Surrogate-model predictions

[ML-predicted HSE06] m-HfO2, B on Hf's site next to Lu on Hf's site (remark: shallow levels aren't counted): -2/-3 thermodynamic level (from VBM) = 5.5 eV